- Li₅NbO₅ [C2/m]: ML-r2SCAN (remark: without LO-TO splitting) highest Γ-point phonon frequency 784 1/cm
- amorphous Mg₀.₉₂Al₀.₀₈O₁.₀₄: ML-r2SCAN (remark: a learned potential made the glass) static dielectric constant 9.8
- SrCa3Zn5O9 [P1]: ML-HSE06 predicted electronic band gap 3.46 eV
- P₄H₈SN₂O₂ [Cmcm], neutral nitrogen-site vacancy, N-rich conditions: ML-r2SCAN+rVV10 energy of formation 2.93 eV
- amorphous La50Al44Bi6 oxide: ML-r2SCAN+rVV10 (remark: a learned potential made the glass) mass density ρ_m 5.34 g/cm3
- Li₈SiGe₇Bi₈O₄₀ [Immm], (015) surface, from the bulk band edges: ML-r2SCAN+U valence band maximum below the vacuum level 7.19 eV
- CaZrO₃ [R-3], neutral oxygen-site vacancy, O-rich conditions: ML-r2SCAN energy of formation 7.04 eV
- CoAl(110) deposited on KCl(001): ML-r2SCAN+rVV10 (remark: this method failed a lab check) ideal work of separation (W_sep) 0.30 J m⁻²
- Ca₄AsBr₅ [C2/m], (001) surface: ML-r2SCAN valence band maximum below the vacuum level 5.21 eV
- LaLiU₂O₈ [P-1]: ML-HSE06 (remark: without LO-TO splitting) highest Γ-point phonon frequency 794 1/cm
- HfVAlB₃ [P-3m1]: ML-r2SCAN shear modulus of elasticity 161 GPa
- R-3 BiI₃(0001) deposited on F-43m GaAs(110): ML-r2SCAN+rVV10 with HSE06 band edges barrier height for holes going from BiI₃ to GaAs -1.69 eV
- junction between Al₀.₃₁₂₅Ga₀.₆₈₇₅P and GaAs₀.₃₇₅P₀.₆₂₅ on a (001) InP substrate: ML-HSE06 + SOC (remark: this method failed a lab check) barrier height for electrons going from Al₀.₃₁₂₅Ga₀.₆₈₇₅P to GaAs₀.₃₇₅P₀.₆₂₅ 0.08 eV
- amorphous Al₂O₃ covered by crystalline Ti₃ScC₄: ML-r2SCAN (remark: a learned potential made the glass) unrelaxed interfacial separation energy per unit area 3.62 J m⁻²
- Fm-3m BaF₂(110) deposited on R-3m Bi₂Se₃(0001): ML-r2SCAN+rVV10 with HSE06 band edges barrier height for holes going from BaF₂ to Bi₂Se₃ -2.67 eV
- Sr₂OBrCl [C2/m], (11-1) surface: ML-r2SCAN+rVV10 valence band maximum below the vacuum level 5.44 eV
- BaScSnWO₅N [Cm]: ML-PBEsol+U (remark: without LO-TO splitting) highest Γ-point phonon frequency 904 1/cm
- In [I4/mmm], isolated Cu solute atom: ML-r2SCAN solution energy relative to the elemental solute 0.77 eV
- InAsS₄ [I-43m]: ML-r2SCAN+rVV10 (remark: without LO-TO splitting) highest Γ-point phonon frequency 416 1/cm
- Sb(0001) deposited on Al-ended Ti₂AlN(0001): ML-r2SCAN+rVV10 (remark: this method failed a lab check) ideal work of separation (W_sep) 0.83 J m⁻²
- P6₃/mmc BaAgP(10-12) on a Fm-3m Rb₂SnCl₆(111) substrate: ML-r2SCAN+rVV10 (remark: this method failed a lab check) separation work 0.84 J m⁻²
- amorphous HfO₂ covered by crystalline Sc₃Os, interfacial oxygen 4.5 nm⁻²: ML-r2SCAN (remark: a learned potential made the glass) unrelaxed interfacial separation energy per unit area 4.09 J m⁻²
- Pd₂HfO₆ [Pnnm]: ML-HSE06 predicted electronic band gap 1.77 eV
- LaAg₃Sb₂ [C2/m], (401) surface: ML-r2SCAN surface energy per unit area 0.61 J m⁻²
- La₂Y₂BiAu₂Br₁₁F₁₂ [I-4]: ML-HSE06 predicted electronic band gap 1.22 eV
- LuMoN₂ [P4/mmm]: ML-r2SCAN electrical resistivity at 300 K 33.9 μΩ-cm
- amorphous Al₀.₅₃Si₀.₄₂Ti₀.₀₅O₁.₇₃₅: ML-HSE06 (remark: a learned potential made the glass) predicted band gap E_g including band-tail states 4.67 eV
- CaGe₂AsO₇ [C2]: ML-HSE06 ε_∞ 3.50
- ScSn₂ on top of AlGaN₂(0001): ML-r2SCAN with HSE06 band edges (remark: this method failed a lab check) electron barrier height 1.77 eV
- ZrNi₂Ga on top of O-terminated diamond(110): ML-r2SCAN interface energy -2.05 J m⁻²
- Cu alloyed with Ti (T = 450 K): ML-r2SCAN GB segregation free energy -0.46 eV
- Al₃IrS₆ [P-1], (1-10) surface: ML-r2SCAN+rVV10 valence band maximum below the vacuum level 5.78 eV